Formula, Symmetry, Method, Direct absorption at 589 nm [per μm]
monoclinic BiTa2HfBr3O16, Cm, ML-r2SCAN shifted to the HSE06 gap + SOC, 0.0
tetragonal H2AlF5, P4/mmm, ML-r2SCAN shifted to the HSE06 gap, 0.0
K4BaSi2Te6, C2, ML-r2SCAN+rVV10 shifted to the HSE06 gap, 0.0
trigonal Cd2O2H2BrCl, P31m, ML-r2SCAN shifted to the HSE06 gap, 0.0
cubic TaBeLaBaO6, F-43m, ML-r2SCAN shifted to the HSE06 gap, 0.0
hexagonal Ge9O3N10, P63/m, ML-r2SCAN shifted to the HSE06 gap, 0.0
monoclinic PtZnF5, P21/c, ML-r2SCAN+U shifted to the HSE06 gap, 0.0
Ba2PdZnFe2F14, C2/c, ML-r2SCAN+U shifted to the HSE06 gap, 0.0
Pb6Lu2O9, Cccm, ML-r2SCAN shifted to the HSE06 gap, 0.0
orthorhombic B5As3Se3, Pmm2, ML-r2SCAN+rVV10 shifted to the HSE06 gap, 0.1
triclinic BiAl3Mg2Hf2O12, P1, ML-r2SCAN shifted to the HSE06 gap, 0.0
monoclinic H15C27BrO4F12, P21/c, ML-r2SCAN+rVV10 shifted to the HSE06 gap, 0.0
TmLuO2(O2), P21/m, ML-r2SCAN shifted to the HSE06 gap, 0.0
orthorhombic BaB4O7, Cmcm, ML-r2SCAN+U shifted to the HSE06 gap, 0.0
rhombohedral In3Ca3P5, R-3c, ML-r2SCAN+rVV10 shifted to the HSE06 gap, 3.3
C9H11InO4Se, P21, ML-r2SCAN+rVV10 shifted to the HSE06 gap, 0.0
Fr2CaNpTe4, P2/m, ML-r2SCAN+rVV10 shifted to the HSE06 gap, 9.0
monoclinic Pt4BaAs6, C2/c, ML-r2SCAN shifted to the HSE06 gap, 35.4
orthorhombic Sn15HfO32, Fmmm, ML-r2SCAN shifted to the HSE06 gap, 0.0
orthorhombic Sn2HfO6, Pmma, ML-r2SCAN shifted to the HSE06 gap, 0.0
Cs3CeHo2Te6, C2/m, ML-r2SCAN+rVV10 shifted to the HSE06 gap, 0.0
triclinic Zn2LaSrP3, P-1, ML-r2SCAN+rVV10 shifted to the HSE06 gap, 7.9
monoclinic PaRb2NaTe4, P2/m, ML-r2SCAN+rVV10 shifted to the HSE06 gap, 7.6
tetragonal TiK2I2Cl4, I4/mmm, ML-r2SCAN+rVV10 shifted to the HSE06 gap, 0.0
orthorhombic Ti3Sm2ZnO10, Cmcm, ML-r2SCAN shifted to the HSE06 gap, 0.0
rhombohedral Sc2MgGeO6, R3, ML-r2SCAN shifted to the HSE06 gap, 0.0
orthorhombic Y2Ba3H2O5, Imm2, ML-r2SCAN shifted to the HSE06 gap, 0.0
Ni20H10La2O18, P-1, ML-r2SCAN+rVV10 shifted to the HSE06 gap, 0.0
Mn3V(PO4)4, Pm, ML-r2SCAN+U shifted to the HSE06 gap, 0.8
orthorhombic Al3RbS5, Pnma, ML-r2SCAN shifted to the HSE06 gap + SOC, 0.0
Sn18H12N4O4, P-1, ML-r2SCAN+rVV10 shifted to the HSE06 gap, 9.5
SrCeGe2S7, C2, ML-r2SCAN shifted to the HSE06 gap, 0.0